ML-r2SCAN gives ZnRu2Ti3 [P4/mmm, tetragonal] a plasma frequency ωp of 2.65 eV. ML-r²SCAN+rVV10 predicts that Y6Si2Te3Se [C2/m] has a plasma frequency ωp of 3.44 eV. ML-r2SCAN predicts that IrPr2As3 [Pmmm, orthorhombic] has a plasma frequency ωp of 3.19 eV. ML-r2SCAN gives AuIrCa2N [P4/mmm, tetragonal] a plasma frequency ωp of 5.19 eV. ML-r2SCAN gives ZnNi4Sc5 [P4/mmm, tetragonal] a plasma frequency ωp of 5.39 eV. ML-r2SCAN predicts that Mn11PtNb [C2/m, monoclinic] has a plasma frequency ωp of 1.71 eV. ML-r2SCAN predicts that BaCaMgAg4Pd3 [P-4m2] has a plasma frequency ωp of 4.24 eV. ML-r2SCAN gives Ta2MnCo5B2 [P4/mbm] a plasma frequency ωp of 2.57 eV. ML-r2SCAN predicts that Al5Pt3Ca2 [R-3m, rhombohedral] has a plasma frequency ωp of 3.89 eV. ML-r2SCAN predicts that IrPtRuSc [P4mm, tetragonal] has a plasma frequency ωp of 5.77 eV. ML-r2SCAN predicts that Y4IrNi3 [R-3m] has a plasma frequency ωp of 4.84 eV. ML-r2SCAN gives MgCu6Zn6 [P6322] a plasma frequency ωp of 6.38 eV. ML-r2SCAN predicts that AlRuFeCr [F-43m, cubic] has a plasma frequency ωp of 2.60 eV. ML-r2SCAN predicts that ThZn3PdPt2 [P-6c2] has a plasma frequency ωp of 4.59 eV. ML-r2SCAN gives YCuGa [C2/m] a plasma frequency ωp of 4.04 eV. ML-r2SCAN predicts that NiCu2Te2F2 [P-4m2] has a plasma frequency ωp of 3.66 eV. ML-r2SCAN predicts that Y2TiPt9 [P4/mmm] has a plasma frequency ωp of 3.79 eV. ML-r2SCAN predicts that PrZr3 [Pmmn] has a plasma frequency ωp of 3.19 eV. ML-r2SCAN predicts that Al3Si3SbPd36 [Pbcm, orthorhombic] has a plasma frequency ωp of 3.12 eV. ML-r2SCAN gives LaNi2Zn4 [P42/mnm] a plasma frequency ωp of 4.28 eV. ML-r2SCAN gives InCe5S4 [I4/m, tetragonal] a plasma frequency ωp of 1.90 eV. ML-r2SCAN predicts that Y2Ir4Sb3Zn [P-4m2, tetragonal] has a plasma frequency ωp of 3.45 eV. ML-r2SCAN predicts that Rh2TaCd [P4/mmm, tetragonal] has a plasma frequency ωp of 4.69 eV. ML-r2SCAN predicts that Ni4AsB [C2/c, monoclinic] has a plasma frequency ωp of 3.64 eV.